Surrogate-model predictions

- hafnon, HfSiO4, Cd on the Hf sublattice adjacent to Ga substituting for Hf: ML-predicted HSE06 binding energy for E_F pinned at mid-gap -0.49 eV
- CuAu-I ordered InGaAs2, nearest-neighbor pair of a tin atom occupying an indium site and lanthanum at a gallium site, an ordered alloy: ML-HSE06 binding energy (positive if they attract) (Fermi level at the valence band's top) 0.04 eV
- wurtzite BeO, B substituting for Be paired with an interstitial Co atom at nearest-neighbour distance: ML-HSE06 (remark: shallow levels aren't counted) transition level above valence band (-3/-4) 8.9 eV
- hexagonal La2O3, Re-on-La substitution with C substituting for O as its nearest neighbour: estimated HSE06 binding energy (positive if they attract) (C_O(0) + Re_La(+2) → C_O–Re_La(+2)) 2.12 eV